{"formula": "Cl2Ir2O9Ra5", "sg": "P6_3/mmc, no. 194", "xc": "ML-r²SCAN", "mean electron effective mass [m_e]": 7.3}
{"formula": "Bi2S6SnZr", "sg": "Pbam, no. 55", "xc": "ML-r²SCAN", "mean electron effective mass [m_e]": 0.60}
{"formula": "B2GeLi2O6", "sg": "Pca2_1, no. 29", "xc": "ML-r²SCAN+rVV10", "mean electron effective mass [m_e]": 0.68}
{"formula": "BiNi2InO6", "sg": "R3", "xc": "ML-r²SCAN+U", "mean electron effective mass [m_e]": 0.29}
{"formula": "PuC10O2N2H10Br4", "sg": "P-1, no. 2", "xc": "ML-r²SCAN+rVV10", "mean electron effective mass [m_e]": 24.6}
{"formula": "CsNb2O11Rb", "sg": "P1, no. 1", "xc": "ML-r²SCAN+rVV10", "mean electron effective mass [m_e]": 13.1}
{"formula": "As15Na3Si4Te8", "sg": "P-42m, no. 111", "xc": "ML-r²SCAN+rVV10", "mean electron effective mass [m_e]": 0.52}
{"formula": "H4KLiN2O6S2", "sg": "P-1, no. 2", "xc": "ML-r²SCAN", "mean electron effective mass [m_e]": 0.58}
{"formula": "Ca10Ra2Sb10Sr3", "sg": "Cmc2_1, no. 36", "xc": "ML-r²SCAN+rVV10", "mean electron effective mass [m_e]": 0.61}
{"formula": "O7Sr2Ta2", "sg": "Cmcm, no. 63", "xc": "ML-r²SCAN", "mean electron effective mass [m_e]": 0.90}
{"formula": "CoIrO6Sr3", "sg": "C2/c, no. 15", "xc": "ML-r²SCAN+U", "mean electron effective mass [m_e]": 12.6}
{"formula": "F9Ni2O3Sn3", "sg": "P1, no. 1", "xc": "ML-r²SCAN+U", "mean electron effective mass [m_e]": 0.62}
{"formula": "Al2TaPuO6", "sg": "I41/amd", "xc": "ML-r²SCAN", "mean electron effective mass [m_e]": 4.8}
{"formula": "As3CrS9", "sg": "P2_1/c, no. 14", "xc": "ML-r²SCAN", "mean electron effective mass [m_e]": 2.62}
{"formula": "Br8CaLi6", "sg": "Fm-3m, no. 225", "xc": "ML-r²SCAN", "mean electron effective mass [m_e]": 0.42}
{"formula": "Sn2BrF3", "sg": "C2221", "xc": "ML-HSE06 with spin-orbit coupling where it matters, over all directions", "mean electron effective mass [m_e]": 0.69}
{"formula": "Np2O5", "sg": "C2/c", "xc": "ML-r²SCAN", "mean electron effective mass [m_e]": 5.2}
{"formula": "Br3I3KPbTe", "sg": "P1, no. 1", "xc": "ML-r²SCAN+U+rVV10", "mean electron effective mass [m_e]": 1.65}
{"formula": "La3Tm5O12", "sg": "Ia-3d", "xc": "ML-r²SCAN", "mean electron effective mass [m_e]": 0.76}
{"formula": "Br6Cs16N4O4Si20", "sg": "P-1, no. 2", "xc": "ML-r²SCAN+rVV10", "mean electron effective mass [m_e]": 2.40}
{"formula": "Cd5Nd2S8", "sg": "Pmn2_1, no. 31", "xc": "ML-r²SCAN", "mean electron effective mass [m_e]": 0.31}
{"formula": "Bi2Br30InY18", "sg": "P1, no. 1", "xc": "ML-r²SCAN+rVV10", "mean electron effective mass [m_e]": 2.9}
{"formula": "C3H10HgI3As", "sg": "P21/c", "xc": "ML-r²SCAN+rVV10", "mean electron effective mass [m_e]": 0.81}
{"formula": "Ba3Co2RuO9", "sg": "Cm", "xc": "ML-r²SCAN+U", "mean electron effective mass [m_e]": 19.2}
{"formula": "LaY2ScSe6", "sg": "R3", "xc": "ML-r²SCAN+rVV10", "mean electron effective mass [m_e]": 2.17}
{"formula": "BaSm2Te4", "sg": "Pnma, no. 62", "xc": "ML-r²SCAN+rVV10", "mean electron effective mass [m_e]": 0.43}
{"formula": "B2O6Pb3", "sg": "C2/c, no. 15", "xc": "ML-r²SCAN", "mean electron effective mass [m_e]": 0.83}
{"formula": "BiGaO3", "sg": "P4mm, no. 99", "xc": "ML-r²SCAN", "mean electron effective mass [m_e]": 0.31}
{"formula": "CaO9Ti4", "sg": "C2/m, no. 12", "xc": "ML-HSE06 with spin-orbit coupling where it matters, over all directions", "mean electron effective mass [m_e]": 1.97}
{"formula": "O4TiTl4", "sg": "P4_2/n, no. 86", "xc": "ML-r²SCAN", "mean electron effective mass [m_e]": 0.62}
{"formula": "Br6LiTlZr", "sg": "P-31c, no. 163", "xc": "ML-r²SCAN+rVV10", "mean electron effective mass [m_e]": 2.49}
{"formula": "AuRbS5Zn3", "sg": "P-1, no. 2", "xc": "ML-r²SCAN", "mean electron effective mass [m_e]": 0.99}